Crystal  Space group  Case  Functional  Remark  Result
Si0.34375Ge0.65625/Hg0.3125Mg0.6875S on InP(110)  -  -  ML-HSE06 with spin–orbit coupling  this method failed a lab check  hole barrier from the first layer into the second 1.9 eV
rhombohedral MgGeO₃ (magnesium metagermanate)  R3̄, No. 148  N on the O site (N_O), growth conditions most conducive to defect formation  ML-r2SCAN with HSE06 band edges  further charges may be stable  formation energy with Fermi level in mid gap 3.1 eV
tetragonal intermetallic SrScPtAg  P4mm, No. 99  -  ML-r²SCAN  -  plasma frequency 4.6 eV
monoclinic C₁₆H₁₂K₂O₆  P2₁/c, No. 14  N on the O site (N_O)  ML-r2SCAN+rVV10 with HSE06 band edges  further charges may be stable  transition level above valence band (0/-1) 2.8 eV
hexagonal intermetallic Zn₈InSnIr  P6₃, No. 173  -  ML-r²SCAN  -  energy of formation 0.0 eV per atom
Os3Pd4  R-3  (21-31) surface  ML-r2SCAN+rVV10  -  work function 5.2 eV
β-Ga₂O₃/β-Ga₀.₅Al₁.₅O₃ heterojunction, strained to β-Ga₂O₃ (010)  -  -  an ML model of a dielectric-dependent hybrid with spin–orbit coupling  this method failed a lab check  electron barrier from the first layer into the second 1.5 eV
amorphous La₀.₄₉Si₀.₃₄Ti₀.₁₇O₁.₇₅₅  -  -  ML-r²SCAN  a learned potential made the glass  static dielectric constant 17
Zr5Sc9Zn3Pb15  P-3m1  -  ML-r2SCAN+rVV10  -  estimated band gap 0.0 eV
crystalline HfVN₂ gate on amorphous ZrO₂, with 2 O/nm² at the interface  -  -  ML-r²SCAN  a learned potential made the glass; this method failed a lab check  effective work function 3.8 eV
amorphous Bi₄Se₉₆  -  -  ML-r2SCAN+rVV10  a learned potential made the glass  formation energy 0.1 eV/atom
hexagonal KZn₂O₂Br  P6₂22, No. 180  -  ML-r2SCAN+rVV10  without LO-TO splitting  top optical phonon 662 cm⁻¹
triclinic Ra₄Gd₂O₉ (radium gadolinium oxide)  P1̄, No. 2  (021̄)-oriented surface  ML-r²SCAN  -  ionization potential 3.4 eV
amorphous As35Te44Se21  -  -  ML-r2SCAN with HSE06's shift  a learned potential made the glass; this method failed a lab check  estimated Tauc gap 0.9 eV
In3VSe4  P-43m  -  ML-r²SCAN  -  mean linear thermal expansion at 300 K 16 ppm/K
LiRaAs  P63/mmc  -  ML-r2SCAN+rVV10  -  estimated band gap 1.2 eV